Rough figures, taken from calculations and perturbed at random

When the +1 state of Na in interstitial configuration in GaN (wurtzite) is calculated with approximate r2SCAN, the diffusion barrier (along [0 0 1]) is 2.46 eV.